amorphous Ge44Ag31Te19S6 by ML-r2SCAN+rVV10 (remark: a learned potential made the glass) => formation energy per atom (E_form) 0.11 eV/atom
orthorhombic Ba₂SiO₄ in Pnma by ML-DFT-r2SCAN => me* 0.74 m_0
a-HfO₂–V₃Ag interface by ML-DFT-r2SCAN (remark: a learned potential made the glass) => unrelaxed work of separation 1.77 J/m^2
tetragonal Pt₇BiSb₂ in I4/mmm by ML-DFT-r2SCAN => compression modulus 169 GPa
In0.25Ga0.75As0.75P0.25/Zn0.5Cd0.5S0.9375Se0.0625 on GaAs(001) by ML-HSE06 with spin–orbit coupling (remark: this method failed a lab check) => conduction band offset ΔEc (positive if lower in In₀.₂₅Ga₀.₇₅As₀.₇₅P₀.₂₅) -0.11 eV
In₀.₈₁₂₅Al₀.₁₈₇₅As₀.₆₈₇₅P₀.₃₁₂₅–AlAs heterointerface, pseudomorphic on In₀.₁₂₅Ga₀.₈₇₅As(001) by ML-HSE06 with spin–orbit coupling (remark: this method failed a lab check) => conduction band offset ΔEc (positive if lower in In₀.₈₁₂₅Al₀.₁₈₇₅As₀.₆₈₇₅P₀.₃₁₂₅) 0.36 eV
WS₂ monolayer–a-Sr₀.₇Al₀.₃O₀.₈₄N₀.₂₁ interface by ML-r2SCAN with hybrid band edges (remark: a learned potential made the glass; this method failed a lab check) => conduction band offset ΔEc (positive if lower in WS₂) 2.21 eV
tetragonal YSbO₄ in I4₁/amd, antimony-on-yttrium antisite defect by ML-DD-RSH-CAM (remark: further charges may be stable) => ε(+1/0) − Ev 2.77 eV
(103) tetragonal Pd₅PtTe₂ surface in I4/mmm by ML-DFT-r2SCAN => surface energy 0.71 J/m^2
monoclinic La₂Si₂O₇ (001) on rhombohedral TlBiS₂ (0001) by ML-r2SCAN+rVV10 with HSE06 band edges => valence band offset ΔEv (positive if lower in TlBiS₂) -3.16 eV
(100) orthorhombic Ag₂CdSiS₄ surface in Cmcm, from the bulk band edges by ML-DFT-r2SCAN => ionization potential 5.74 eV
tetragonal Zr₄PtAl in I422 by ML-DFT-r2SCAN => free-carrier plasma frequency 2.78 eV